At the ML-r2SCAN+rVV10 level, a neutral N-site vacancy in orthorhombic Ca4PNTe in Cmcm (N-rich growth conditions) shows a unrelaxed formation energy of 4.0 eV.

At the ML-DFT (r2SCAN) level, a neutral Cu-site vacancy in tetragonal CuNiGe in P4/nmm (Cu-rich growth conditions) shows a unrelaxed formation energy of 0.6 eV.

According to ML-DFT (r2SCAN), a neutral Hf-site vacancy in cubic Hf3Sn in Pm-3n (Hf-rich growth conditions) has a unrelaxed formation energy of 1.6 eV.

According to ML-r2SCAN+rVV10, a neutral S-site vacancy in rhombohedral Ca2Cd2As2S in R-3m (S-rich growth conditions) has a unrelaxed formation energy of 5 eV.